Estimates for ideal, clean interfaces

Cmcm FeAl6(001) on Cmc21 BaZnF4(010) was studied in ML-estimated r2SCAN+rVV10 (remark: this method failed a lab check: work of separation), where its work of separation equals 0.6 J m-2.
a delafossite PtCoO2(01-12)/rutile RuO2(101) junction was studied in ML-estimated r2SCAN+rVV10, where its work of separation equals 1.66 J m-2.
Within ML-estimated r2SCAN+rVV10, an orthorhombic PtGe(011)/tetragonal SnO2(101) junction (remark: this method failed a lab check: work of separation) is found to have a work of separation of 1.33 J m-2.
Within ML-estimated r2SCAN+rVV10, a rhombohedral SrSn2As2(0001)/hexagonal LaZn5(10-10) junction is found to have a work of separation of 1.28 J m-2.
Within ML-estimated r2SCAN+rVV10, P63/mmc InGaO3(0001) on R-3 CrGeTe3(0001) is found to have a work of separation of 0.32 J m-2.
Pnnm FeAs2(001) on Immm K2PtS2(011) was studied in ML-estimated r2SCAN+rVV10, where its work of separation equals 0.69 J m-2.
P6/mmm YSi2(10-10) on Cmcm YSi(001) was studied in ML-estimated r2SCAN+rVV10, where its work of separation equals 1.84 J m-2.
a cubic YIr2(110)/cubic LaCd(100) junction was studied in ML-estimated r2SCAN+rVV10, where its work of separation equals 3.83 J m-2.
I-42d CuBS2(101) on Fd-3m C(111) was studied in ML-estimated r2SCAN+rVV10, where its work of separation equals 2.48 J m-2.
Within ML-estimated r2SCAN+rVV10, an orthorhombic MoP2(010)/cubic CsHgF3(110) junction (remark: this method failed a lab check: work of separation) is found to have a work of separation of 1.09 J m-2.
Within ML-estimated r2SCAN+rVV10, a cubic Ir3Ge7(100)/antiperovskite Ti3InN(100) junction is found to have a work of separation of 3.12 J m-2.
Within ML-estimated r2SCAN+rVV10, Ccce AuSn4(110) on I41/amd WB(001) is found to have a work of separation of 1.91 J m-2.